ZnCu3V2O8(OH)2 (space group C2/m); ML-r2SCAN; conduction-band effective mass 11.7 m_e
cupric selenate (CuSeO₄) (space group Cmcm); ML-r2SCAN; conduction-band effective mass 5.6 m_e
rubidium difluorophosphate (RbPO₂F₂) (space group Pnma); ML-r2SCAN; conduction-band effective mass 0.56 m_e
Ca₂YTe₂O₈(AsO₄) (space group I4₁/a); ML-r2SCAN; conduction-band effective mass 0.61 m_e
Al5As3Se3 (space group Pmm2); ML-r2SCAN; conduction-band effective mass 0.36 m_e
CsGeSbS₃ (space group P2₁/m); ML-r2SCAN+rVV10; conduction-band effective mass 0.49 m_e
LiAgCo₂O₄ (space group P6₃/mmc); ML-r2SCAN+U; conduction-band effective mass 1.04 m_e
KSr₃CdP₃O₁₅ (space group P-6c2); ML-r2SCAN; conduction-band effective mass 4.6 m_e
K₂Ag₂TiS₄ (space group I-42m); ML-r2SCAN+rVV10; conduction-band effective mass 1.74 m_e
O₁₂H₁₀Cu₃I₃N₆ (space group P-1); ML-r2SCAN+rVV10; conduction-band effective mass 17.9 m_e
Mg(N3)2·6H2O (space group Fmmm); ML-r2SCAN+rVV10; conduction-band effective mass 2.68 m_e
Mg₂In₃As₃Te₂ (space group Imm2); ML-r2SCAN+rVV10; conduction-band effective mass 0.094 m_e
Ra2Cu(VO4)2 (space group C2/m); ML-r2SCAN; conduction-band effective mass 16.6 m_e
YbY₂GaO₆ (space group R3); ML-r2SCAN; conduction-band effective mass 41 m_e
Ba₂CeZnS₅ (space group Cmc2₁); ML-r2SCAN+rVV10; conduction-band effective mass 33 m_e
K₂GdIO₆ (space group Fm-3m); ML-r2SCAN; conduction-band effective mass 0.54 m_e